ML-r2SCAN+rVV10 gives rhombohedral Sr3P2O8(0001) with an orthorhombic NiGe(101) overlayer (remark: this method failed a lab check) a work of separation of 0.60 J/m^2.
ML-DD-RSH-CAM predicts that the H interstitial in tetragonal In2MoO6 (P4_2/mnm, No. 136) (remark: further charges may be stable) has a trap level Et − Ev (+1/0) of 2.65 eV.
ML-HSE06 with spin–orbit coupling predicts that the junction between AlSb and In0.375Al0.625As0.5625Sb0.4375, strained to GaSb (001) (remark: this method failed a lab check) has a VBO (AlSb − In0.375Al0.625As0.5625Sb0.4375) of 0.12 eV.
ML-r2SCAN+rVV10 predicts that amorphous silicon strontium oxynitride (Si0.87Sr0.13O0.803N0.712) (remark: a learned potential made the glass) has a dens. of 2.97 g/cm3.
ML-r²SCAN predicts that Cu2MoO5 (C2/m) (at 300 K) has a lattice thermal conductivity κl in the absence of isotopic disorder of 1.47 W/m·K.
ML-HSE06 with spin–orbit coupling predicts that the junction between CdS0.25Se0.5625Te0.1875 and InAs, strained to In0.875Al0.125As (001) (remark: this method failed a lab check) has a VBO (CdS0.25Se0.5625Te0.1875 − InAs) of -0.58 eV.
ML-DD-RSH-CAM with spin-orbit coupling predicts that AgVGeO5 (C2/c) has an estimated Eg of 3.18 eV.
ML-HSE06 with spin–orbit coupling gives the junction between Al0.25In0.75P and Al0.75Ga0.25As0.75Sb0.25, strained to Al0.8125Ga0.1875As (001) (remark: this method failed a lab check) a CBO (Al0.75Ga0.25As0.75Sb0.25 − In0.75Al0.25P) of 0.03 eV.
ML-r²SCAN gives orthorhombic CaDyLuO4 (Pnma, No. 62) (remark: 4f levels left out) an estimated Eg of 4.07 eV.
ML-r²SCAN gives orthorhombic RbEr2CuSe4 (Cmcm, No. 63) a bulk modulus B of 51.6 GPa.
ML-r2SCAN and r2SCAN+rVV10 predicts that rhombohedral ordered SrTe0.25S0.75 (R-3m, No. 166) has a high-frequency dielectric constant ε∞ of 4.63.
ML-r²SCAN gives the Ti4P3/InGaP2(001) interface an areal energy density of the interface of 0.57 J/m^2.
ML-HSE06 with spin–orbit coupling gives In0.1875Al0.625Ga0.1875As0.5P0.5/ZnS on GaP(001) (remark: this method failed a lab check) a VBO (In0.1875Al0.625Ga0.1875As0.5P0.5 − ZnS) of 1.24 eV.
ML-r²SCAN gives the (10-12) surface of Sc3Ga (P63/mmc) an E_vac − EF of 3.32 eV.
ML-r²SCAN predicts that the (0001) surface plane of hexagonal Ga2AuIn (P6_3/mmc, No. 194) has a specific surface energy of 0.55 J/m^2.
ML-r2SCAN+rVV10 predicts that monoclinic ordered Bi3SbTe1.5Se0.5 (C2/m, No. 12) has a bare plasma frequency ωpl of 3.93 eV.
ML-r2SCAN with HSE06 band edges gives substitutional Mo on the Zr site in monoclinic Sr2Zr3O8 (C2/m, No. 12) (remark: further charges may be stable) an acceptor ionization energy (0/-1) of 4.42 eV.
ML-r²SCAN gives orthorhombic Ca2TiZn2N (Amm2, No. 38) an E_form of -0.68 eV per atom.
ML-r2SCAN+rVV10 gives the (101) surface plane of triclinic RbKPbMnBr2Cl4 (P-1, No. 2) a specific surface energy of 0.26 J/m^2.
ML-r2SCAN with HSE06 band edges predicts that ScRh on BAs(001) (remark: this method failed a lab check) has an electron Schottky barrier of 1.10 eV.
ML-r2SCAN with hybrid band edges predicts that amorphous Al0.7Zr0.3O1.65 on InP (remark: a learned potential made the glass; this method failed a lab check) has an electron tunneling barrier of 2.77 eV.
ML-HSE06 predicts that amorphous Si42Al36Ta22 oxide (remark: a learned potential made the glass) has an estimated energy gap including band tails of 4.99 eV.
ML-r²SCAN predicts that the (0001) surface plane of rhombohedral ScNi3 (R-3m, No. 166) has an E_vac − EF of 3.38 eV.
ML-r²SCAN gives the (001) surface plane of monoclinic Hf5VC6 (C2/m, No. 12) an E_vac − EF of 3.32 eV.